Machine-learning estimates, not calculations

Formula & Space group & System & Theory & Result \\
\hline
LaAlO3 & R-3c & mobile interstitial S, q = +2, rhombohedral & estimated r2SCAN & hopping barrier for long-range diffusion 1.51 eV \\
Ge & - & substitutional H on the Ge sublattice diffusing with a Ge vacancy in charge state -1, diamond-cubic & surrogate r2SCAN & diffusion barrier 1.33 eV \\
CdTe & F-43m & Si substituting Te and migrating via a Te vacancy carrying total charge -2, zinc-blende & ML-r2SCAN & migration barrier 1.91 eV \\
YOF & R-3m & Zr interstitial carrying total charge +4, rhombohedral & ML-estimated r2SCAN & migration energy 2.12 eV \\
TiO2 & P42/mnm & vacancy-mediated tellurium diffusion, rutile, on O's site, paired with a vacancy of O, charge +2 & ML-predicted r2SCAN & migration barrier 2.08 eV \\
silicon & - & Ag(i) [0] & ML-r2SCAN & migration barrier 0.37 eV \\
W & Im-3m & C on the W site paired with a W vacancy, bcc & ML-r2SCAN & migration barrier 1.9 eV \\
ZrO2 & P42/nmc & migration of interstitial Sc, tetragonal, charge +3 & ML-predicted r2SCAN & energy barrier for diffusion (excluding formation) 2.52 eV \\
InGaZnO4 & P2/m & 0 state of Pt atom at an interstitial site, ordered crystalline & ML-estimated r2SCAN & energy barrier for diffusion (excluding formation) 1.25 eV \\
GaSb & - & Si on the Ga site paired with a Ga vacancy with charge -2, zinc-blende & estimated r2SCAN & energy barrier for diffusion (excluding formation) 1.86 eV \\
BAs & F-43m & vacancy-mediated Na diffusion, zinc-blende, on B's site, paired with a vacancy of B, charge -1 & ML-predicted r2SCAN & migration enthalpy 3.8 eV \\
TiC & - & P_C-V_C pair, rock-salt & ML-estimated r2SCAN & activation energy for migration 4.52 eV \\